1. CoRh4Ge2 (space group R-3m): ML-DFT (r2SCAN) ωp 4.13 eV
2. BaCaMg₂Ni (space group P4/mmm, no. 123): ML-DFT (r2SCAN) ωp 3.24 eV
3. ZrScAl₄ (space group I4/mmm, no. 139): ML-DFT (r2SCAN) plasma energy ħω_p (r2SCAN) 4.31 eV
4. Sc₃Pd₂Si₃ (space group Cmcm, no. 63): ML-DFT (r2SCAN) ωp 2.68 eV
5. ScPtAl (space group Pnma, no. 62): ML-DFT (r2SCAN) ωp 3.70 eV
6. Mn2Ni (space group I41/amd): ML-DFT (r2SCAN) ωp 2.97 eV
7. Sr₂AgCu₃Ga₄ (space group P4̄m2, no. 115): ML-r2SCAN+rVV10 ωp 5.35 eV
8. Ba₃V₂O₇ (space group I4/mmm, no. 139): ML-r2SCAN+rVV10 ωp 1.78 eV
9. CoGaAl (space group I4/mmm): ML-DFT (r2SCAN) ωp 4.70 eV
10. NbSSe (space group P3̄m1, no. 164): ML-r2SCAN+rVV10 ωp 1.82 eV
11. Ca4LaAl5 (space group P4/mmm): ML-DFT (r2SCAN) ωp 4.38 eV
12. V₁₂WOs₃ (space group Cmmm, no. 65): ML-DFT (r2SCAN) ωp 5.25 eV
13. Ca₃Ag₄In (space group P4/mmm, no. 123): ML-DFT (r2SCAN) ωp 5.02 eV
14. Zr2Pd10Au5 (space group R32): ML-DFT (r2SCAN) ωp 3.48 eV
15. MgAs₂Al (space group Cmcm, no. 63): ML-DFT (r2SCAN) ωp 4.40 eV
16. Ca3LaHfZnGa2Sn12 (space group P4/mmm): ML-DFT (r2SCAN) ωp 5.15 eV
17. V₄MoPt₅ (space group P4/mmm, no. 123): ML-DFT (r2SCAN) ωp 4.29 eV
18. Nb₆IrMn (space group Pm3̄, no. 200): ML-DFT (r2SCAN) ωp 3.24 eV
19. La₂Mg₄Al₃Si (space group P4̄m2, no. 115): ML-DFT (r2SCAN) ωp 3.35 eV
20. NbScPt₂ (space group P4/mmm, no. 123): ML-DFT (r2SCAN) ωp 6.10 eV
21. Pd5Sn3 (space group Cmmm): ML-DFT (r2SCAN) ωp 5.41 eV
22. CaIn₄ (space group Imma, no. 74): ML-DFT (r2SCAN) ωp 5.38 eV
23. FeO₆Rh (space group P6̄m2, no. 187): ML-DFT (r2SCAN) ωp 1.66 eV
24. VAlRh₆ (space group P4/mmm, no. 123): ML-DFT (r2SCAN) ωp 5.06 eV
25. ScLiZrPd (space group P4mm, no. 99): ML-DFT (r2SCAN) ωp 3.61 eV
26. MgPdPt (space group I4mm, no. 107): ML-DFT (r2SCAN) ωp 6.29 eV
27. Sr₂ZrAu₄As (space group R3̄m, no. 166): ML-DFT (r2SCAN) ωp 3.38 eV
28. Cu₁₂Bi₄RuRh (space group Pm, no. 6): ML-DFT (r2SCAN) ωp 3.66 eV
29. Pd₃Au₂Bi (space group P3̄m1, no. 164): ML-DFT (r2SCAN) ωp 5.20 eV
30. Mg₁₃Ge₂ (space group P1̄, no. 2): ML-DFT (r2SCAN) ωp 4.69 eV
31. Au₂Cu₃Ga₈ (space group C2, no. 5): ML-DFT (r2SCAN) ωp 6.03 eV
32. TiMg₅Co₂ (space group Immm, no. 71): ML-DFT (r2SCAN) ωp 3.23 eV